A fitted model's guesses for possibly hypothetical materials (not simulated directly).

InAs0.9375Sb0.0625/Al0.5Ga0.5Sb on GaSb(001) / ML-HSE06 + SOC (remark: this method failed a lab check) / electron barrier from InAs0.9375Sb0.0625 into Al0.5Ga0.5Sb: 1.32 eV
gallium arsenide/Al0.0625Ga0.9375As0.5625P0.4375 interface, coherently strained to (001)-oriented InP / ML-HSE06 + SOC (remark: this method failed a lab check) / electron barrier from GaAs into Al0.0625Ga0.9375As0.5625P0.4375: 0.25 eV